# Approximate values from a learned model (not calculations)

We ran ML-DFT-r2SCAN on GaSrO3 (space group P-31m) and found that its electronic permittivity by r2SCAN is 3.60.
We ran ML-DFT-r2SCAN on the a-HfSiO4/ZnN interface, with 2 O/nm² at the interface (remark: a learned potential made the glass) and found that its unrelaxed work of separation is 1.74 J/m².
We ran ML-DFT-HSE06 on selenium-site fluorine in KMn2Cu2AsSe2 (space group #99) (remark: further charges may be stable) and found that its transition level above valence band (+1/0) is 0.86 eV.
When a-Si-La-B-O (cation ratio Si:La:B = 48:39:13) is calculated with ML-r²SCAN+rVV10 (remark: a learned potential made the glass), the density is 4.19 g/cm³.
We ran an ML model of a dielectric-dependent hybrid+SOC on the β-In2O3/β-Al0.25In0.25Ga1.5O3 interface grown on β-Ga2O3(001) (remark: this method failed a lab check) and found that its electron barrier from the first layer into the second is 1.17 eV.
When tetragonal Sr2TiO4(001) with a cubic TbAs(100) overlayer is calculated with ML-r²SCAN+rVV10 with HSE06 band edges (remark: this method failed a lab check; 4f levels left out), the electron barrier is 0.39 eV.
We ran ML-DFT-HSE06 on CsRb2Au3Bi2 (space group #166) and found that its estimated band gap is 1.45 eV.
We ran ML-r²SCAN with HSE06 band edges on iron-site manganese in TlIn6FeO12 (space group #160) (growth conditions most conducive to defect formation) (remark: further charges may be stable) and found that its formation energy with Fermi level in mid gap is -0.32 eV.
When the (010) surface of Rh2InSb (space group Pmn21) is calculated with ML-DFT-r2SCAN, the work function is 4.49 eV.
We ran ML-r²SCAN+rVV10 on a neutral Se vacancy in TeCdSe2 (space group Pnma) (Se-rich) and found that its formation energy is 1.22 eV.
We ran ML-r²SCAN with HSE06 band edges on Ga on Mg's site in MgP2O6 (space group C2/c) (remark: further charges may be stable) and found that its transition level above valence band (0/-1) is 5.88 eV.
When the (01-1) surface of Sr3Mg3Ti2ZnSb10 (space group P1) is calculated with ML-DFT-r2SCAN, the work function is 4.04 eV.
We ran ML-r²SCAN+rVV10 on a-Li-Ta-La-W-O (cation ratio Li:Ta:La:W = 41:31:19:9) (remark: a learned potential made the glass) and found that its Young's modulus is 76 GPa.
We ran ML-DFT-r2SCAN on a-Zn-Si-In-O (cation ratio Zn:Si:In = 45:29:26) (remark: a learned potential made the glass) and found that its static dielectric constant is 10.7.
We ran ML-DFT-HSE06 on C16H12Cu2HgI4N2S (space group #15) and found that its estimated band gap is 2.27 eV.
We ran ML-r²SCAN with HSE06 band edges on C on P's site in HgGa4P4Se (space group R3m) (in the growth that favours it most) (remark: further charges may be stable) and found that its formation energy with Fermi level in mid gap is 2.23 eV.
We ran ML-r²SCAN+rVV10 with HSE06 band edges on In on Mg's site in MgCd3Te4 (space group Amm2) (remark: further charges may be stable) and found that its transition level above valence band (+1/0) is 1.81 eV.
When Pm-3m NdCd(100) on R-3m KHoS2(10-14) is calculated with ML-r²SCAN+rVV10 (remark: this method failed a lab check), the work of separation is 0.99 J/m².
When a native tungsten interstitial in Ag6W3O8(SeO3)4 (space group #15) is calculated with ML-DFT-HSE06 (remark: further charges may be stable), the transition level above valence band (0/-1) is 2.47 eV.
When tetragonal Zr3GeO8(101) with a cubic Nb(110) overlayer is calculated with ML-r²SCAN+rVV10 with HSE06 band edges (remark: this method failed a lab check), the electron barrier is 1.15 eV.
We ran ML-r²SCAN+rVV10, from the Fermi surface on Mg3Ag2Cd3 (space group #189) and found that its mean plasma frequency is 6.55 eV.
We ran ML-r²SCAN+rVV10 with HSE06 band edges on the Ni(111)/1L-PdSe2 junction (remark: this method failed a lab check) and found that its electron barrier is 1.03 eV.
When VNi3S3 (space group R-3) is calculated with ML-r²SCAN+rVV10, the bulk modulus is 118 GPa.
We ran ML-r²SCAN+U and HSE06 on K2LiFeF6 (space group #225) and found that its electronic permittivity is 2.18.
We ran ML-DFT-r2SCAN on BaPdO3 (space group P21/m) and found that its estimated band gap is 1.24 eV.
We ran ML-DFT-HSE06 on amorphous germanium-silicon-antimony-tellurium-sulfur (16 at.% Ge, 11 at.% Si, 10 at.% Sb, 24 at.% Te and 39 at.% S) (remark: a learned potential made the glass) and found that its estimated gap without tail states is 2.02 eV.
We ran ML-r²SCAN with HSE06's shift on a-Al30.2Zn15.8Si1.9O26.6N25.5 (remark: a learned potential made the glass; this method failed a lab check) and found that its estimated Tauc gap is 3.33 eV.
We ran ML-r²SCAN+rVV10 on Tl3Bi3SbRhO9 (space group #2) and found that its bulk modulus is 38.5 GPa.
We ran ML-r²SCAN+rVV10 on amorphous Fe70Ba30 oxynitride with 25% N (remark: a learned potential made the glass) and found that its density is 5.24 g/cm³.
We ran ML-r²SCAN+rVV10 on YZr2IN3Cl (space group R3m) and found that its bulk modulus is 60 GPa.
We ran an ML model of a dielectric-dependent hybrid+SOC on the LaScO3/BaTiO3 interface grown on BaSn0.5Ti0.5O3(001) (remark: this method failed a lab check) and found that its hole barrier from the first layer into the second is -0.29 eV.
When a (111)-oriented Mg2RuH6 surface (space group #225) (from the bulk band edges) is calculated with ML-DFT-HSE06, the ionization potential is 6.42 eV.